Values estimated by a neural network for materials that may not exist:

At the ML-r²SCAN level, LaGaN₂ (space group P3₁21, #152) shows an average sound speed v_avg of 3.58 km/s.
According to ML-r²SCAN+rVV10, an InSe (0001) (P6₃/mmc)/MnPS₃ (001) stack has an interface dipole potential step ΔV of 0.10 eV.
At the ML-r²SCAN+rVV10 level, K3Rb3SbAsSe3O3 (space group P213) shows a K of 21 GPa.
At the ML-r²SCAN+rVV10 level, Sc₄Bi₅SbTe₂S₃ (space group P2/m, #10) shows a universal anisotropy of 1.93.
According to ML-r²SCAN with spin–orbit coupling, ordered Rb₀.₅Na₁.₅Gd₃YAg₂F₁₆ (space group C2/m, #12) has a spin-splitting coefficient α_VB of 0.0000 eV Å.
At the ML-r²SCAN level, LaScNi2P2 (space group P-3m1) shows an ε″ (interband, 3 eV) of 10.2.
At the ML-r²SCAN level, Sr2Pt4Ga3Sn (space group P-4m2) shows a free-carrier plasma energy without interband screening of 4.56 eV.
According to ML-r²SCAN, the (100) face of CaPO₃ (space group P1̄, #2) (from the bulk band edges) has an electron affinity (EA) of 0.80 eV.
According to ML-r²SCAN, MgHfIrGa (space group F4̄3m, #216) has an absolute hydrostatic piezoelectric constant d_h of 0.14 pC/N.
According to ML-r²SCAN, VPd₂Au₂ (space group I4/mmm, #139) has an ε″ (interband, 2 eV) of 21.9.
At the ML-r²SCAN+rVV10 level, a SrS (100)/PbTe (100) stack, coincidence cell 2 shows an interface dipole potential step ΔV of -0.87 eV.
According to ML-r²SCAN, Sc₅IrGa₂ (space group I4/mcm, #140) has a maximum plasma energy ħω_p of 1.99 eV.
At the ML-r²SCAN+U level, MgInBr₅ (space group C2/c, #15) shows a vibrational free energy F_vib at T = 200 K of -15.0 meV atom⁻¹.
According to ML-r²SCAN, Ba₄Sr₃Zn (space group P4/mmm, #123) has an electronic DOS g(E_F) of 0.81 per eV per atom.
According to ML-r²SCAN+rVV10 shifted to the HSE06 gap, SrTeSe₂ (space group Pm, #6) has a refractive index along the c axis at 589 nm of 3.97.
According to ML-r²SCAN+U, SrMnS2 (space group R-3m) has an energy separation to the next valence band of the same spin of 0.032 eV.